Source of all values: a machine-learned model estimating the named method's output, not calculations or measurements. Some random noise has been added.

We report the ML-predicted r2SCAN relaxed work of adhesion for the W(110)/tetragonal zirconia-structured ZrO2(101) junction incorporating Si at 2.9 atoms per nm² (remark: not checked against measurements) as 0.9 J/m².
This section concerns an overlayer of Mg(0001) on Mo2C(111) with Mg at a dose of 7.1e14 cm^-2 at the buried interface (remark: not checked against measurements), whose relaxed separation work (lower of the values for leaving the impurity on the film or on the substrate) in ML-predicted r2SCAN is 1.56 J/m².
Here the relaxed separation work (lower of the values for leaving the impurity on the film or on the substrate) for an overlayer of Mo(110) on ZrN(110) with O at a dose of 6.8e14 cm^-2 at the buried interface (remark: not checked against measurements) is given by ML-predicted r2SCAN as about 1.0 J/m².
In the ML-predicted r2SCAN+rVV10 description of RuAl(110)/YF3(001) with 9.2 atoms of C per square nanometre between film and substrate (remark: this method failed a lab check: a work of adhesion's change between two substrates), the relaxed interfacial work of separation is 0.7 J/m².
For reference, the ML-predicted r2SCAN relaxed separation work (lower of the values for leaving the impurity on the film or on the substrate) for an interface holding 11.9 Mg atoms per square nanometre between Sb(0001) and NiGe(011) (remark: not checked against measurements) is 1.0 J/m².
For the Pt(111)/O-terminated PtCoO2(0001) interface with 8.3 atoms of B per square nanometre (remark: this method has passed no lab check, and failed one on pairs that react), the ML-predicted r2SCAN+rVV10 separation energy per unit area (after relaxation, impurity kept on the side that minimizes the energy) is about 3.6 J/m².
Within ML-predicted r2SCAN+rVV10, the work of separation for the Pt(111)/Ti-terminated Ti2AlC(0001) junction incorporating 7.1e14 atoms/cm² of Cl (remark: this method has passed no lab check, and failed one on pairs that react) comes to 0.5 J/m².
The ML-predicted r2SCAN+rVV10 prediction for the separation energy per unit area (after relaxation, impurity kept on the side that minimizes the energy) of Ta(110)/BaO-terminated BaTiO3(001) with 6.3e14 atoms/cm² of F between film and substrate (remark: this method failed a lab check: a work of adhesion's change between two substrates) is about 1.06 J/m².
The short answer is that the ML-predicted r2SCAN+rVV10 relaxed work of adhesion for an overlayer of W(110) on Hf-terminated SrHfO3(101) with 6.0 atoms of Cl per square nanometre at the buried interface (remark: this method failed a lab check: a work of adhesion's change between two substrates) is 0.6 J/m².
What does ML-predicted r2SCAN give for the work of adhesion (energy per area to part the interface into relaxed surfaces, leaving the impurity where the energy is lower) of Pt3Sn(111) deposited over H at an areal density of 3.4 nm^-2 on Pd-terminated PdCoO2(0001) (remark: not checked against measurements)? 3.1 J/m².
For Sr(001) in contact with ZrC(001) across an interface containing 1.2e15 atoms/cm² of Zr (remark: this method has passed no lab check, and failed one on pairs that react), the work of separation (relaxed, with the impurity staying on whichever surface gives the lower energy) expected from ML-predicted r2SCAN+rVV10 is 1.2 J/m².
The ML-predicted r2SCAN+rVV10 functional places the relaxed separation work for the Rh(001)/ThO2(111) interface with 11.1 atoms/nm² of H (remark: this method failed a lab check: a work of adhesion's change between two substrates) at about 1.1 J/m².
At the ML-predicted r2SCAN+rVV10 level, the interfacial work of separation for TiN(001) deposited over a sheet density of 5.0e14 N atoms per cm² on OsO2(110) (remark: this method has passed no lab check, and failed one on pairs that react) is about 3.0 J/m².
The value we adopt for the ML-predicted r2SCAN interfacial work of separation (both surfaces relaxed, impurity retained by the one that binds it more strongly) of the Ce(001)/Zr-terminated ZrB2(0001) interface with 1.2e15 N atoms per square centimetre (remark: not checked against measurements) is 4.0 J/m².
